Machine-learning estimates, not calculations

ML-r2SCAN+rVV10 gives Si2CN4(100) covered by cubic GeTe(110) a work of separation of 0.62 J/m².

ML-r2SCAN+rVV10 gives AuSn(10-11) covered by LaCd(110) a work of separation of 2.21 J/m².

ML-r2SCAN+rVV10 predicts that Th3N4(0001) covered by Dy(10-10) (remark: this method failed a lab check: work of separation) has a work of separation of 1.94 J/m².

ML-r2SCAN+rVV10 predicts that F-43m ErAuSn(110) on P21/c La2SiO5(010) has a work of separation of 1.45 J/m².

ML-r2SCAN+rVV10 predicts that SrH2(011) covered by YB2(10-11) (remark: this method failed a lab check: work of separation) has a work of separation of 1.28 J/m².

ML-r2SCAN+rVV10 gives RbCl(100) covered by HfW2(111) (remark: this method failed a lab check: work of separation) a work of separation of 0.68 J/m².

ML-r2SCAN+rVV10 gives P-6m2 ZrTe(11-20) on Im-3m Cr(100) a work of separation of 1.59 J/m².

ML-r2SCAN+rVV10 gives Cu6Sn5(100) covered by CuSe2(010) a work of separation of 0.86 J/m².

ML-r2SCAN+rVV10 predicts that AgMg(110) on a K2NiF4-structured Sr2TiO4(001) substrate (remark: this method failed a lab check: a work of adhesion's change between two substrates) has a work of separation of 0.95 J/m².

ML-r2SCAN+rVV10 gives BaSi2O5(100) covered by Ti2AlN(0001) (remark: this method failed a lab check: work of separation) a work of separation of 0.35 J/m².

ML-r2SCAN+rVV10 predicts that KMgF3(100) covered by SrPd5(0001) (remark: this method failed a lab check: work of separation) has a work of separation of 0.65 J/m².

ML-r2SCAN+rVV10 gives Se(10-10) covered by HfSiO4(110) a work of separation of 0.27 J/m².

ML-r2SCAN+rVV10 gives Co2FeAl(110) covered by Nb3Se4(10-10) a work of separation of 1.93 J/m².

ML-r2SCAN+rVV10 predicts that Sc2S3(001) covered by RhSi(110) (remark: this method failed a lab check: work of separation) has a work of separation of 0.93 J/m².

ML-r2SCAN+rVV10 predicts that CaO(100) covered by V3Sb(110) (remark: this method failed a lab check: work of separation) has a work of separation of 1.95 J/m².

ML-r2SCAN+rVV10 predicts that cubic CsPbBr3(110) covered by PbF2(110) has a work of separation of 0.34 J/m².